Machine-learning estimates, not calculations

| Crystal | Space group | System | Method | Remark | Result |
|---|---|---|---|---|---|
| diamond cubic Si | - | C at an interstitial site paired with vanadium at an interstitial site | estimated HSE06 | - | association energy for neutral pair from neutral constituents (isolated defects minus complex) 2.29 eV |
| GaAs | - | interstitial Co in charge state +3, zinc-blende | estimated r2SCAN | - | energy barrier for diffusion (excluding formation) 0.97 eV |
| Ge | Fd-3m | Te_int, q = +1, diamond-cubic | ML-estimated r2SCAN | - | diffusion barrier 1.35 eV |
| wurtzite GaN | - | single C interstitial and a single Cl interstitial side by side | estimated HSE06 | - | binding energy (positive if they attract) (C_i(0) + Cl_i(+1) → C_i–Cl_i(+1)) 1.55 eV |
| HfO2 | Pca21 | beryllium replacing a hafnium atom paired with a tantalum atom occupying a hafnium site | ML-HSE06 | shallow levels aren't counted | transition level above valence band (+1/0) 1.26 eV |
| 4H-SiC | P63mc | nearest-neighbor pair of substitutional Ti on the C sublattice and an Ag_C substitution | estimated HSE06 | - | binding energy of the pair in charge state -1 1.05 eV |
| bixbyite Y2O3 | - | Zr_Y substitution beside Sc substituting for Y | surrogate HSE06 | - | binding energy (positive if they attract) (between neutral defects) 0.16 eV |
| fluorite CaF2 | - | complex of a magnesium atom occupying a calcium site and phosphorus substituting for calcium | ML-estimated HSE06 | - | association energy for Mg_Ca(0) + P_Ca(+3) → Mg_Ca–P_Ca(+3) 0.54 eV |
| BeO | - | -2 state of Sr on Be moving with a neighbouring V_Be, wurtzite | estimated HSE06 | - | migration energy 2.39 eV |
| alpha-Al2O3 | - | substitutional B on the Al site and a single Al atom replacing O side by side | ML-HSE06 | - | binding energy in the neutral charge state 2.33 eV |
| monoclinic ZrO2 | - | interstitial Mo atom with charge +6 | surrogate r2SCAN | - | migration barrier 2.22 eV |
| C | Fd-3m | 1NN complex of Mg substituting for C with Li substituting for C | surrogate HSE06 | - | binding energy (positive if they attract) (between neutral defects) 8.09 eV |
| alpha-SnO | P4/nmm | nearest-neighbor pair of a Cu_i interstitial and Cd in place of one Sn atom | ML-estimated HSE06 | - | pair binding energy for a Fermi level at mid-gap 0.5 eV |
| rutile TiO2 | - | interstitial Mn with charge +3 | ML-predicted HSE06 | - | migration barrier 1.24 eV |
| molybdenite (MoS2) | P63/mmc | complex of a F atom occupying a S site and an extra, interstitial Li atom | surrogate HSE06 | - | binding energy for F_S(0) + Li_i(+1) → F_S–Li_i(+1) 0.06 eV |
| HfZrO4 | Pc | La on Zr's site next to Ti on Zr's site, an ordered alloy | estimated HSE06 | shallow levels aren't counted | thermodynamic +2/+1 level above the valence band 0.42 eV |